Machine-learning estimates, not calculations

zircon-type HfSiO$_{4}$, pair made of a fluorine atom occupying an oxygen lattice site and a potassium atom occupying a hafnium lattice site (FO–KHf)
functional: estimated HSE06
binding energy (positive if they attract) (F_O(+1) + K_Hf(-2) → F_O–K_Hf(-1)): 1.65 eV

α-quartz GeO$_{2}$ (P3$_{1}$21, no. 152), pair made of a lutetium atom occupying a germanium lattice site and a titanium atom occupying a germanium lattice site (LuGe–TiGe)
functional: estimated HSE06
binding energy (positive if they attract) (Lu_Ge(0) + Ti_Ge(0) → Lu_Ge–Ti_Ge(0)): 0.42 eV

theta-Al$_{2}$O$_{3}$ (C2/m, no. 12), pair made of a lithium atom occupying an aluminum lattice site and a hydrogen interstitial defect (Li$_{\mathrm{Al}}$–H$_{\mathrm{i}}$)
functional: surrogate HSE06
binding energy (positive if they attract) (Li_Al(-2) + H_i(-1) → Li_Al–H_i(-3)): -0.87 eV

wurtzite ZnO (P63mc), Ag on Zn's site next to Ge on Zn's site
functional: surrogate HSE06
binding energy (positive if they attract) (between neutral defects): 2.31 eV

cubic In$_{2}$O$_{3}$, pair made of a magnesium atom occupying an indium lattice site and a sodium atom occupying an indium lattice site (MgIn–NaIn)
functional: ML-HSE06
binding energy (positive if they attract) (between neutral defects): 1.22 eV

GaN, pair made of a nitrogen vacancy defect and an oxygen interstitial defect (Vac$_{\mathrm{N}}$–O$_{\mathrm{i}}$)
functional: surrogate HSE06
binding energy (positive if they attract) (v_N(+1) + O_i(-2) → v_N–O_i(-1)): 2.83 eV

4H-SiC (P63mc), B on C's site next to Mg on Si's site
functional: ML-estimated HSE06
binding energy (positive if they attract) (between neutral defects): 1.4 eV

monoclinic HfO2 (P21/c), Sc on Hf's site next to Si on Hf's site
functional: ML-HSE06
binding energy (positive if they attract) (Sc_Hf(+1) + Si_Hf(+1) → Sc_Hf–Si_Hf(+2)): 0.48 eV

2H-MoS$_{2}$ (P6$_{3}$/mmc, no. 194), pair made of a nickel atom occupying a molybdenum lattice site and a rhenium atom occupying a molybdenum lattice site (NiMo–ReMo)
functional: ML-HSE06
binding energy (positive if they attract) (Ni_Mo(-2) + Re_Mo(0) → Ni_Mo–Re_Mo(-2)): 0.64 eV

C (Fd-3m), Hf on C's site next to N on C's site
functional: ML-predicted HSE06
binding energy (positive if they attract) (Fermi level at the valence band's top): 1.46 eV

beta-Si3N4 (P63/m), Sc on Si's site next to Te on N's site
functional: surrogate HSE06
binding energy (positive if they attract) (Sc_Si(-1) + Te_N(+1) → Sc_Si–Te_N(0)): 0.96 eV

AlN, pair made of an arsenic atom occupying an aluminum lattice site and a lanthanum atom occupying an aluminum lattice site (AsAl–LaAl)
functional: ML-HSE06
binding energy (positive if they attract) (As_Al(+2) + La_Al(0) → As_Al–La_Al(+2)): 0.35 eV

beta-Ga2O3 (C2/m), As on O's site next to Be on Ga's site
functional: surrogate HSE06
binding energy (positive if they attract) (As_O(0) + Be_Ga(-1) → As_O–Be_Ga(-1)): 0.45 eV

CaF2 (Fm-3m), O on F's site next to a vacancy of F
functional: estimated HSE06
binding energy (positive if they attract) (O_F(-1) + v_F(+1) → O_F–v_F(0)): 1.03 eV

alpha-SnO (P4/nmm, no. 129), pair made of a germanium atom occupying a tin lattice site and a chromium interstitial defect (Ge$_{\mathrm{Sn}}$–Cr$_{\mathrm{i}}$)
functional: estimated HSE06
binding energy (positive if they attract) (Ge_Sn(0) + Cr_i(+3) → Ge_Sn–Cr_i(+3)): 0.21 eV

anatase (TiO$_{2}$), pair made of an aluminum atom occupying a titanium lattice site and a chlorine atom occupying an oxygen lattice site (AlTi–ClO)
functional: ML-estimated HSE06
binding energy (positive if they attract) (Al_Ti(0) + Cl_O(+7) → Al_Ti–Cl_O(+7)): 1.23 eV

CuAu-I ordered In$_{0.5}$Ga$_{0.5}$As, pair made of a lanthanum atom occupying an indium lattice site and a tungsten atom occupying a gallium lattice site (LaIn–WGa), an ordered alloy
functional: surrogate HSE06
binding energy (positive if they attract) (La_In(0) + W_Ga(+2) → La_In–W_Ga(+2)): 0.02 eV

tetragonal rutile SnO$_{2}$, pair made of a phosphorus atom occupying an oxygen lattice site and a copper interstitial defect (P$_{\mathrm{O}}$–Cu$_{\mathrm{i}}$)
functional: ML-estimated HSE06
binding energy (positive if they attract) (P_O(+1) + Cu_i(+1) → P_O–Cu_i(+2)): 0.48 eV

2H-WSe$_{2}$, pair made of a silver atom occupying a tungsten lattice site and a nitrogen interstitial defect (Ag$_{\mathrm{W}}$–N$_{\mathrm{i}}$)
functional: ML-estimated HSE06
binding energy (positive if they attract) (between neutral defects): 1.63 eV

ZnGaInO$_{4}$ (P2/m, no. 10), pair made of a calcium atom occupying an indium lattice site and a phosphorus atom occupying an oxygen lattice site (CaIn–PO), an ordered alloy
functional: ML-predicted HSE06
binding energy (positive if they attract) (Ca_In(-1) + P_O(+5) → Ca_In–P_O(+4)): 2.21 eV

zinc-blende SiGe (F-43m), P on Ge's site next to interstitial Ni, an ordered alloy
functional: ML-estimated HSE06
binding energy (positive if they attract) (P_Ge(+1) + Ni_i(0) → P_Ge–Ni_i(+1)): 0.06 eV

zinc-blende ZnSe (F-43m), In on Zn's site next to Mg on Zn's site
functional: estimated HSE06
binding energy (positive if they attract) (between neutral defects): 0.05 eV

MgO (Fm-3m), Cl on O's site next to interstitial Mn
functional: estimated HSE06
binding energy (positive if they attract) (Cl_O(+1) + Mn_i(+1) → Cl_O–Mn_i(+2)): -0.34 eV

Ge, pair made of a potassium interstitial defect and a nitrogen interstitial defect (K$_{\mathrm{i}}$–N$_{\mathrm{i}}$)
functional: ML-estimated HSE06
binding energy (positive if they attract) (K_i(+1) + N_i(-1) → K_i–N_i(0)): 0.95 eV